Estimates for ideal, clean interfaces

ML-r2SCAN+rVV10 run on Fddd TiSi2(010) on P63/mmc Ti2GaC(0001) finished: work of separation W_sep = 3.9 J/m^2
ML-r2SCAN+rVV10 run on Co2AlSi2(11-20) [P-3m1]/LuMg(100) [Pm-3m] interface finished: work of separation W_sep = 3.2 J/m^2